{"compound": "FeNbTa", "space_group": "I4mm, tetragonal", "method": "ML-r²SCAN", "plasma frequency [eV]": 4.9}
{"compound": "Sr3In2GePdAu2", "space_group": "P-6m2", "method": "ML-r²SCAN", "plasma frequency [eV]": 3.9}
{"compound": "SnPtDy", "space_group": "P-62m, hexagonal", "method": "ML-r2SCAN, from the Fermi surface", "direction-averaged plasma frequency [eV]": 3.1}
{"compound": "ZnLa6Sb2", "space_group": "P-62m, hexagonal", "method": "ML-r2SCAN+rVV10", "plasma frequency [eV]": 1.7}